Estimates, from a fitted model

# ML-estimated high-frequency dielectric constant; ML-estimated atomic volume [Å³]; ML-estimated energy gap [eV]; ML-estimated heat of formation [eV/atom]; ML-estimated thermal conductivity [W/mK]
BaMg2As2 | 7.8 27 1.55 -1.1 4.9
RbZnCl3 (rubidium zinc chloride) | 2.62 28 6.17 -1.8 0.72
Cs3As2I3Cl12 | 3.52 34 1.99 -1.1 0.56
Al0.52B0.48N | 4.27 8.5 6.06 -1.4 43
CrFe4P12 (chromium iron phosphide) | 19.6 13.2 0.14 -0.46 9
OI5 | 7.5 38 1.15 -0.14 0.69
Ba2Pt3F10 (barium platinum fluoride) | 2.66 16.2 2.92 -2.5 1.8
ZnV11O18 (zinc vanadium oxide) [P1] | 7.3 10.1 0.52 -2.5 4.6
TbFeSe3 | 11.5 22 0.59 -1.2 1.3
Al0.64In0.13Ga0.2185B0.0115N | 4.56 11.2 4.17 -1.2 11
GaWN3 (gallium tungsten nitride) | 6.4 13.1 2.28 -0.32 10
TaZn2N7 (tantalum zinc nitride) | 4.93 13.2 3.04 0.04 4.2
Sr2PtO4 [Pbam] | 4.67 14.0 1.92 -2.2 2.8
ErNbO4 (erbium niobium oxide) | 4.57 12.2 4.95 -3.5 2.9
Mg(BiTe2)2 | 23.5 32 0.31 -0.40 1.0
IrI3 | 7.2 32 1.47 -0.22 2.0
Ag4HgTe2SeS6 | 7.9 24 1.46 -0.12 0.28
Ag3ICl2 | 4.26 25 2.59 -0.51 0.26
SrLu2O4 (strontium lutetium oxide) | 3.88 14.0 5.36 -3.7 2.6
Lu1.95Yb0.05O3 (lutetium ytterbium oxide) | 3.58 14.1 5.66 -3.9 9
In1.8Li0.2Se2.3 (indium lithium selenide) | 8.3 26 1.39 -0.66 1.2
Al2Ho2O7 | 3.70 10.4 6.93 -3.7 5.5
Ge0.25Si0.75Te | 15.4 28 1.03 -0.18 1.8
GeS6P2 | 5.2 25 2.78 -0.33 2.8
TbMgO3 (terbium magnesium oxide) [Pnma] | 3.93 11.5 5.09 -3.3 4.7
ZnCu2SnSe2.31S1.69 | 8.2 22 1.21 -0.53 2.9
Al2NiS4 | 6.0 18.4 1.55 -1.1 4.5
Hf15PO32 | 4.33 11.3 5.84 -3.8 5.1
CsTiBr5 (cesium titanium bromide) | 3.89 35 2.04 -1.6 0.44
Cs4Cl2O | 2.73 38 2.70 -1.8 0.53
CaGeP2 | 9.0 22 1.80 -0.66 7.3
Sr2Pd(OH)6 | 3.16 10.3 2.61 -1.6 2.1